Surrogate-model predictions

According to estimated r²SCAN+rVV10, a ScSb(100)/TiRu(110) junction has a work of separation of 2.67 J/m².

According to estimated r²SCAN+rVV10, Fd-3m LaMg2(111) on P42/nmc ZrO2(101) (remark: this method failed a lab check: work of separation) has a work of separation of 1.43 J/m².

At the estimated r²SCAN+rVV10 level, a Ba3MgNb2O9(01-11)/tetragonal GeO2(100) junction shows a work of separation of 0.89 J/m².

At the estimated r²SCAN+rVV10 level, a NbRh3(110)/Ta4AlC3(0001) junction shows a work of separation of 5.47 J/m².